monoclinic RuAl2As2 (P21/c) | ML-r2SCAN+rVV10 | vl: 5.7 km s⁻¹
tetragonal NiRh2O4 | ML-r2SCAN+U | vl: 6.1 km s⁻¹
cubic CuMgCo4Se8 (F-43m) | ML-r2SCAN | vl: 4.7 km s⁻¹
tetragonal ordered Ba2.5Ca2.5Cu2P5Au3 (P4/nmm) | ML-r2SCAN | vl: 4.2 km s⁻¹
TaCr5C6 (C2/m) | ML-r2SCAN | vl: 8.2 km s⁻¹
Ca2ZnTiO5 (Pnma) | ML-r2SCAN+rVV10 | vl: 7.2 km s⁻¹
tetragonal KRbLi4F6 (P-4) | ML-r2SCAN | vl: 4.8 km s⁻¹
hexagonal ErBi2 (P63/mmc) | ML-r2SCAN | vl: 2.8 km s⁻¹
Ba5Mg6Zn5Cd4Au5 (P4/mmm) | ML-r2SCAN | vl: 3.0 km s⁻¹
tetragonal Sr2AgSe3Al4 (P-4m2) | ML-r2SCAN | vl: 4.5 km s⁻¹
Ti2VB3 (Cmcm) | ML-r2SCAN | vl: 10.0 km s⁻¹
orthorhombic LaMg3Zr6N6 (Pbam) | ML-r2SCAN | vl: 6.8 km s⁻¹